Rough figures, taken from calculations and perturbed at random

HfO2 (Pca21), Si on Hf's site next to Ti on Hf's site by approximate HSE06 hybrid DFT => binding energy of the complex (Si$_{\mathrm{Hf}}$′′ + Ti$_{\mathrm{Hf}}$′ ⇌ (Si$_{\mathrm{Hf}}$–Ti$_{\mathrm{Hf}}$)′′′, energy cost of separating the pair) 0.07 eV
wurtzite GaN (P6$_{3}$mc, no. 186), C$_{\mathrm{N}}$-In$_{\mathrm{Ga}}$ by approximate HSE06 hybrid DFT => binding energy of the complex (neutral defects, energy cost of separating the pair) 0.4 eV
ordered Hf$_{0.5}$Zr$_{0.5}$O$_{2}$ (Pc, no. 7), C$_{\mathrm{O}}$-Si$_{\mathrm{Hf}}$, ordered alloy phase by approximate HSE06 hybrid DFT (remark: the host may rearrange around C_O–Si_Hf(+6); C_O–Si_Hf(+6) may not be converged; the host may rearrange around C_O(+6); C_O(+6) may not be converged) => binding energy of the complex (C$_{\mathrm{O}}^{••••••}$ + Si$_{\mathrm{Hf}}^{×}$ ⇌ (C$_{\mathrm{O}}$–Si$_{\mathrm{Hf}}$)$^{••••••}$, energy cost of separating the pair) 2.65 eV
diamond cubic Si (Fd-3m, no. 227), C$_{\mathrm{Si}}$-Cl$_{\mathrm{i}}$ by approximate HSE06 hybrid DFT => binding energy of the complex (C$_{\mathrm{Si}}^{×}$ + Cl$_{\mathrm{i}}^{×}$ + e⁻ ⇌ (C$_{\mathrm{Si}}$–Cl$_{\mathrm{i}}$)′, energy cost of separating the pair) 0.45 eV
4H-SiC (P6$_{3}$mc, no. 186), P$_{\mathrm{Si}}$-V$_{\mathrm{C}}$ by approximate HSE06 hybrid DFT => binding energy of the complex (P$_{\mathrm{Si}}^{•}$ + V$_{\mathrm{C}}$′ ⇌ (P$_{\mathrm{Si}}$–V$_{\mathrm{C}}$)$^{×}$, energy cost of separating the pair) 1.97 eV